Estimates for ideal, clean interfaces

Within surrogate r²SCAN+rVV10, fcc Au(110) on cubic BaTe(100) (remark: this method failed a lab check: work of separation) is found to have a work of separation of 1.06 J/m².
hexagonal Cd(0001) on orthorhombic PbBr2(100) was studied in surrogate r²SCAN+rVV10 (remark: this method failed a lab check: work of separation), where its work of separation equals 0.21 J/m².
Fm-3m ScS(100) on Pnma IrSi(011) was studied in surrogate r²SCAN+rVV10, where its work of separation equals 2.13 J/m².
Within surrogate r²SCAN+rVV10, I41/amd Sn(101) on R-3m As(0001) is found to have a work of separation of 0.53 J/m².
Within surrogate r²SCAN+rVV10, rhombohedral CuAlO2(01-12) on tetragonal CdGeAs2(100) is found to have a work of separation of 0.66 J/m².
P63/mmc Re(10-10) on Im-3m W(100) was studied in surrogate r²SCAN+rVV10, where its work of separation equals 5.66 J/m².
Im-3m W(100) on Fm-3m Ni(111) was studied in surrogate r²SCAN+rVV10, where its work of separation equals 5.44 J/m².
the MoC(10−11)/Ca(001) interface was studied in surrogate r²SCAN+rVV10 (remark: this method has passed no lab check, and failed one on pairs that react), where its work of separation equals 2.4 J/m².
Within surrogate r²SCAN+rVV10, AlB2-type YSi2(10-11) on cubic Fe(110) is found to have a work of separation of 3.41 J/m².
Within surrogate r²SCAN+rVV10, hexagonal LaZn5(0001) on AlB2-type ThNi2(0001) is found to have a work of separation of 3.56 J/m².
cubic ScAuSn(110) on perovskite PrScO3(001) was studied in surrogate r²SCAN+rVV10, where its work of separation equals 1.72 J/m².
Within surrogate r²SCAN+rVV10, cubic BaNbO3(100) on cubic HfW2(100) is found to have a work of separation of 2.91 J/m².
Within surrogate r²SCAN+rVV10, cubic LaSb(100) on monoclinic HfO2(11-1) (remark: this method failed a lab check: work of separation) is found to have a work of separation of 0.81 J/m².
hexagonal Zr(10-11) on cubic CdS(110) was studied in surrogate r²SCAN+rVV10 (remark: this method failed a lab check: work of separation), where its work of separation equals 2.63 J/m².
Within surrogate r²SCAN+rVV10, orthorhombic Pd7Se4(010) on cubic FeNi3(100) is found to have a work of separation of 2.95 J/m².
zinc-blende ZnTe(110) on monoclinic ZrS3(001) was studied in surrogate r²SCAN+rVV10, where its work of separation equals 0.2 J/m².
the Ti-terminated TiB2(0001)/Ce(001) interface was studied in surrogate r²SCAN+rVV10 (remark: this method has passed no lab check, and failed one on pairs that react), where its work of separation equals 3.04 J/m².
Within surrogate r²SCAN+rVV10, pyrite-type PdAs2(110) on orthorhombic CuTe(001) is found to have a work of separation of 0.41 J/m².
Within surrogate r²SCAN+rVV10, P4/nmm Bi2OS2(001) on Pnma CaSnO3(010) is found to have a work of separation of 1.28 J/m².
Within surrogate r²SCAN+rVV10, CrB-type TaB(001) on β-Mo2N(100) is found to have a work of separation of 4.17 J/m².
fcc Cu(111) on benitoite-type BaTiSi3O9(0001) was studied in surrogate r²SCAN+rVV10 (remark: this method failed a lab check: work of separation), where its work of separation equals 1.08 J/m².
Within surrogate r²SCAN+rVV10, tetragonal Nb4O5(101) on L21 Co2FeAl(111) is found to have a work of separation of 2.96 J/m².
Pm-3m ThRh3(111) on Fm-3m CaSe(100) was studied in surrogate r²SCAN+rVV10 (remark: this method failed a lab check: work of separation), where its work of separation equals 1.26 J/m².
Within surrogate r²SCAN+rVV10, cubic HfRu(100) on cubic Rb2Te(111) (remark: this method failed a lab check: work of separation) is found to have a work of separation of 0.99 J/m².
Within surrogate r²SCAN+rVV10, hcp Lu(0001) on cubic LiI(111) (remark: this method failed a lab check: work of separation) is found to have a work of separation of 0.68 J/m².
cubic ZrIr3(111) on tetragonal Sn(100) was studied in surrogate r²SCAN+rVV10, where its work of separation equals 3.1 J/m².
cubic LaCd(110) on tetragonal MnIr(110) was studied in surrogate r²SCAN+rVV10, where its work of separation equals 3.14 J/m².
orthorhombic ScGe2(021) on tetragonal Y2BiO2(001) was studied in surrogate r²SCAN+rVV10, where its work of separation equals 2.52 J/m².
Within surrogate r²SCAN+rVV10, cubic CdS(100) on tetragonal Cu2CdGeSe4(001) is found to have a work of separation of 1.13 J/m².
Within surrogate r²SCAN+rVV10, rock-salt TbAs(100) on monoclinic Y2Si2O7(110) (remark: this method failed a lab check: work of separation) is found to have a work of separation of 0.9 J/m².
Within surrogate r²SCAN+rVV10, pyrite-type PdSb2(110) on rock-salt HgPo(100) is found to have a work of separation of 0.98 J/m².
Within surrogate r²SCAN+rVV10, orthorhombic CoGe2(111) on hexagonal MnSb(10-10) is found to have a work of separation of 1.71 J/m².